Q: What does ML-DFT (r2SCAN) give for Cu₂₄Al₇Si (Pm3̄m, cubic)?
A: The bulk modulus B0 is 153 GPa.